ML estimates

Hf4CoLa (P4/mmm) by ML-r2SCAN => incompressibility 87 GPa
Tl2SeO6 (P2/c) by ML-r²SCAN+rVV10 => incompressibility 135 GPa
Ga₅ZnCo₄ (P4/mmm, tetragonal) by ML-r2SCAN => incompressibility 149 GPa
Rb2HfSI4 (P4/ncc) by ML-r²SCAN+rVV10 => incompressibility 16 GPa
AlSm₃B (Pm3̄m, cubic) by ML-r2SCAN => incompressibility 58 GPa
SnMgSe (Imm2, orthorhombic) by ML-r²SCAN+rVV10 => incompressibility 43 GPa
TiIr₂Ge (I4/mmm, tetragonal) by ML-PBEsol => incompressibility 260 GPa
In₂Na₂Rb₈OS₇ (P1, triclinic) by ML-r²SCAN+rVV10 => incompressibility 22 GPa
Gd₃Mg₃HgP₁₂Au (C2/m, monoclinic) by ML-r²SCAN+rVV10 => incompressibility 74 GPa
CaSrRb₂K₂O₄ (P1̄, triclinic) by ML-r2SCAN => incompressibility 33 GPa
AlBaGe (P6̄m2, hexagonal) by ML-r2SCAN => incompressibility 47 GPa
Rb₃K₃Po₂H₂ (Pbca, orthorhombic) by ML-r2SCAN => incompressibility 13 GPa
SnKTe₂ (I4/mcm, tetragonal) by ML-PBEsol => incompressibility 20 GPa
MnZnCa₃O₆ (R3̄c, rhombohedral) by ML-r²SCAN+rVV10 => incompressibility 141 GPa
MnGaFeAs₂Pd₉ (R3̄m, rhombohedral) by ML-r2SCAN => incompressibility 156 GPa
Hf₁₂AlSc₃C₄N₁₂ (Im3̄m, cubic) by ML-r2SCAN => incompressibility 259 GPa
Pb₂Na₄Si₃O₁₂ (R3̄c, rhombohedral) by ML-r2SCAN => incompressibility 90 GPa
MoWTa₃ (C2/m, monoclinic) by ML-r2SCAN => incompressibility 236 GPa
AgHfSrB₃S₇ (Cc, monoclinic) by ML-r2SCAN => incompressibility 35 GPa
La6Mn2Cu3O15 (Pna21) by ML-r²SCAN+U => incompressibility 132 GPa
Ta7Mo2 (C2/m) by ML-r2SCAN => incompressibility 216 GPa
Cs4NiPtSn4 (Pnnm) by ML-r2SCAN => incompressibility 15 GPa
RuRhO₄ (I4₁md, tetragonal) by ML-r2SCAN => incompressibility 263 GPa
SrCaY2Ir (C2/m) by ML-r2SCAN => incompressibility 31 GPa
Al₂Zn₉Ca (I4₁/amd, tetragonal) by ML-r2SCAN => incompressibility 80 GPa
MgCa₂Si (Fm3̄m, cubic) by ML-r2SCAN => incompressibility 40 GPa
GaAuCu₂Se₄ (I4̄2m, tetragonal) by ML-r²SCAN+rVV10 => incompressibility 75 GPa
SnGaSe₂ (P3m1, trigonal) by ML-r2SCAN => incompressibility 25 GPa
ScLaC₂ (P2₁/m, monoclinic) by ML-r²SCAN+rVV10 => incompressibility 101 GPa
AlRh₅Sc₆ (Immm, orthorhombic) by ML-r2SCAN => incompressibility 134 GPa
AlSr₃LiSb₂Se₂ (I4̄, tetragonal) by ML-r2SCAN => incompressibility 40 GPa
FeMn₂O₃ (Cmcm, orthorhombic) by ML-r²SCAN+U => incompressibility 135 GPa